Machine-learning estimates, not calculations

Compound & Symmetry & Case & Theory & Remark & Result \\
\hline
wurtzite GaN & - & Ti$_\text{Ga}$-Sn$_\text{Ga}$ complex & ML-HSE06 & - & binding energy (positive if they attract) (Sn_Ga(+1) + Ti_Ga(0) → Sn_Ga–Ti_Ga(+1)) 0.05 eV \\
diamond-cubic Ge & Fd-3m & Ba on Ge's site next to Sn on Ge's site & ML-HSE06 & - & binding energy (positive if they attract) (Ba_Ge(+1) + Sn_Ge(0) → Ba_Ge–Sn_Ge(+1)) 0.36 eV \\
HfZrO4 & Pc & Mg on Hf's site next to Mg on Zr's site, an ordered alloy & ML-estimated HSE06 & shallow levels aren't counted & transition level above valence band (-1/-2) 1.41 eV \\
α-quartz SiO$_{2}$ & - & O$_\text{i}$-F$_\text{O}$ complex & ML-estimated HSE06 & shallow levels aren't counted & transition level above valence band (+1/0) 1.49 eV \\
theta-Al$_{2}$O$_{3}$ & - & Cu$_\text{i}$-C$_\text{Al}$ complex & estimated HSE06 & - & binding energy (positive if they attract) (C_Al(-2) + Cu_i(+1) → C_Al–Cu_i(-1)) 3.5 eV \\
InGaZnO$_{4}$ & P2/m & V$_\text{Ga}$-Re$_\text{In}$ complex, ordered alloy & ML-predicted HSE06 & - & binding energy (positive if they attract) (between neutral defects) 4.98 eV \\
monoclinic ZrO$_{2}$ & - & Mo$_\text{i}$ diffusion, +1 charge state & estimated HSE06 & - & migration barrier 2.71 eV \\
m-HfO$_{2}$ & - & K$_\text{i}$-V$_\text{Hf}$ complex & ML-predicted HSE06 & - & binding energy (positive if they attract) (v_Hf(-1) + K_i(+1) → v_Hf–K_i(0)) 2.49 eV \\
wurtzite ZnO & - & F$_\text{i}$-As$_\text{O}$ complex & ML-estimated HSE06 & - & binding energy (positive if they attract) (As_O(+3) + F_i(+1) → As_O–F_i(+4)) 2.77 eV \\
rhombohedral LaAlO$_{3}$ & - & interstitial vanadium diffusion, +2 charge state & ML-HSE06 & - & migration barrier 2.3 eV \\
beta-Si3N4 & P63/m & Ca on Si's site next to Cd on Si's site & estimated HSE06 & shallow levels aren't counted & transition level above valence band (-3/-4) 3.13 eV \\
CaF2 & Fm-3m & As on F's site next to Na on Ca's site & ML-predicted HSE06 & shallow levels aren't counted & transition level above valence band (+1/0) 3.89 eV \\